About these data: all values are estimated by a machine-learned model of the named method and are neither calculated nor measured. Some random noise has been added.

ML-predicted r2SCAN+rVV10 | a layer of Mo(110) on a substrate of Y2O3(110) (bixbyite structure) with 1.4e15 atoms/cm² of N sandwiched between them (remark: this method failed a lab check: a work of adhesion's change between two substrates) | film-substrate work of separation (including relaxation, with the impurity remaining on the surface where it is more stable) | about 1.9 J/m2
Result for an interface holding 1.43 ML of N between Bi(0001) and Ti-ended TiB2(0001) (aluminium diboride structure) (remark: not checked against measurements), ML-predicted r2SCAN level, relaxed work of adhesion: 0.6 J/m2.
For the interfacial work of separation (both surfaces relaxed, impurity retained by the one that binds it more strongly) for Ag(001) on ζ-Fe2N-type Mo2C(111) with 6.1e14 atoms/cm² of Ti between them (remark: not checked against measurements), the ML-predicted r2SCAN value is 2.8 J/m².
Q: What is the ML-predicted r2SCAN+rVV10 relaxed adhesion energy (work per area to split the interface, minimized over which surface keeps the impurity) for HfO2(111) (baddeleyite structure) coated with CuZn(110), with Cl at a dose of 1.0e15 cm^-2 at the boundary (remark: this method failed a lab check: a work of adhesion's change between two substrates)? A: 0.69 J/m².
System: an overlayer of Bi(0001) on V-ended aluminium diboride-type VB2(0001) with 2.4e14 Cr atoms per square centimetre at the buried interface (remark: this method has passed no lab check, and failed one on pairs that react); functional: ML-predicted r2SCAN+rVV10; work of separation: 2.0 J/m2.
Applied to TiAl(101) bonded to Hf-ended orthorhombic perovskite-type SrHfO3(010) with 10.5 Al atoms per square nanometre in between (remark: this method failed a lab check: a work of adhesion's change between two substrates), ML-predicted r2SCAN+rVV10 gives the relaxed interfacial work of separation as 1.1 J/m2.
